Surrogate-model predictions

Compound  Theory  Remark  W_sep [J m⁻²]
CoAl (110) on RuO2 (100) (rutile type)  ML-estimated r2SCAN+rVV10  this method has passed no lab check, and failed one on pairs that react  3.17
tetragonal CuAu (101) on top of tetragonal ZnSnAs2 (101)  ML-estimated r2SCAN+rVV10  this method failed a lab check: work of separation  1.19
C2/m TaAs2(10-1) on I4/mmm Ba2ZrO4(110)  ML-estimated r2SCAN+rVV10  this method failed a lab check: work of separation  0.8
orthorhombic ZrSi (010) on top of hexagonal NiSb (10-10)  ML-estimated r2SCAN+rVV10  -  1.32
tetragonal BaNb7O9 (001) on top of tetragonal AgIn5Se8 (001)  ML-estimated r2SCAN+rVV10  this method failed a lab check: work of separation  0.9
Im-3m Ta(100) on Fm-3m PbSe(100)  ML-estimated r2SCAN+rVV10  this method failed a lab check: work of separation  2.57
Sn(100) on Si2N2O(110) (sinoite structure)  ML-estimated r2SCAN+rVV10  this method failed its lab check  1.08
Pnma Ni3B(010) on P4bm Ba2TiSi2O8(100)  ML-estimated r2SCAN+rVV10  this method failed a lab check: work of separation  1.22
hexagonal SrAgP (10-14) on top of SnSe (100) [Pnma]  ML-estimated r2SCAN+rVV10  -  0.73
cubic CsAu (110) on top of cubic CaS (100)  ML-estimated r2SCAN+rVV10  -  0.47
monoclinic MgV2O6 (10-1) on top of orthorhombic Ag2SiO3 (001)  ML-estimated r2SCAN+rVV10  -  0.57
β-Mo2N (100) on top of face-centered cubic Ni (100)  ML-estimated r2SCAN+rVV10  -  3.87
hexagonal CdS (0001)A on top of cubic InP (111)A  ML-estimated r2SCAN+rVV10  -  0.84
La(111) on Ga2O3(100) (β-gallia structure)  ML-estimated r2SCAN+rVV10  this method failed a lab check: a work of adhesion's change between two substrates  1.53
orthorhombic Sb2Se3 (100) on top of cubic ZnS (100)  ML-estimated r2SCAN+rVV10  -  0.41
Cr(110) on BiOCl(001) (matlockite structure)  ML-estimated r2SCAN+rVV10  this method failed a lab check: a work of adhesion's change between two substrates  1.22